Surrogate-model predictions for known or invented materials (not calculations).

At the ML-r²SCAN+rVV10 level, LiGa(BO<sub>3</sub>)(OF)·F<sub>2</sub>O (Cc) shows an electron effective mass of 7.8 m_0.
At the ML-r²SCAN+rVV10 level, PbHg6O2(SeO3)2Cl5 (C2/m) shows an electron effective mass of 1.71 m_0.
At the ML-r²SCAN level, CsK<sub>2</sub>Yb(VO<sub>4</sub>)<sub>2</sub> (P-3m1) shows an electron effective mass of 37 m_0.
According to ML-r²SCAN, TiAs<sub>2</sub>O<sub>7</sub> (P2<sub>1</sub>/c) has an electron effective mass of 2.8 m_0.